Surrogate-model predictions

formula; method; remark; work of separation [J/m²]
P63/mmc Nb2GaC(0001) on C2/m NbAs2(10-1); surrogate r2SCAN+rVV10; -; 3.3
hexagonal NdGa₂(101̄1) grown on monoclinic Ga₂O₃(100); surrogate r2SCAN+rVV10; this method failed a lab check: work of separation; 1.1
hexagonal C(0001) grown on hexagonal TaB₂(101̄2); surrogate r2SCAN+rVV10; -; 1
tetragonal NbPd₃(001) grown on normal spinel MgIn₂S₄(100); surrogate r2SCAN+rVV10; this method failed a lab check: work of separation; 2.3
tetragonal BaTiO₃(210) grown on ReO3-type ScF₃(110); surrogate r2SCAN+rVV10; -; 1.6
cubic TaC(100) grown on cubic LaNi₂(110); surrogate r2SCAN+rVV10; -; 2.6
body-centered cubic W(110) grown on orthorhombic GdAlO₃(001); surrogate r2SCAN+rVV10; this method failed a lab check: work of separation; 2.3
cubic TbHg(110) grown on Chevrel-phase Mo₃Te₄(101̄1); surrogate r2SCAN+rVV10; -; 1.7